Estimates, from a fitted model

For each compound: ML-estimated band gap [eV]; ML-estimated thermal conductivity k [W/(m K)]
In0.99Ga0.01As0.99Sb0.01 0.40, 12.4
Nb2PtO6 1.96, 5.5
LaCdClO2 3.90, 2.44
Ni0.9Mn0.1O 3.71, 13.3
Gd0.79Y0.21FeO3 2.13, 3.64
CsSm2Ag3S5 2.24, 0.59
MgInPSe 2.27, 7.9
FeMn(MoO3)3 1.12, 3.76
YTeBO2 2.80, 4.38
Sr3Au0.2Sb1.8S7 1.89, 0.86
Cs2AgBi0.92Sb0.08Br6 2.14, 0.350
Sn2CuS4 0.74, 1.68
RbHoTe2 2.38, 1.58
Rb2AgBiCl6 2.67, 0.433
AgY(TeO3)2 3.39, 1.18
ErIO 4.46, 3.07
LiInS2O6 4.89, 2.20
Sr2NiI2O2 [I4/mmm] 2.37, 2.31
Ti0.8Pt0.2O2 2.24, 4.03
La1.88Tm0.12ZrS5 [Pnma] 1.90, 1.30
NBr3 [P2_12_12_1] 2.78, 1.24
NbCu0.99Ni0.01O3 1.92, 2.02
CuGaS0.61Se1.39 1.90, 3.27
Ca2ZnCu2Se2Cl2 2.48, 1.37
KScSe2 2.43, 2.75
NaSiAsSe4 2.08, 0.89
BaCsSbSe3 1.91, 0.486
Na0.06K0.94TcO4 3.52, 1.86
ZrGeSe0.1Te3.9 0.51, 1.01
InTeF 1.71, 1.79
CsYGeS4 3.26, 1.14
Cs2Zn0.15Hg1.85Te3 1.72, 0.293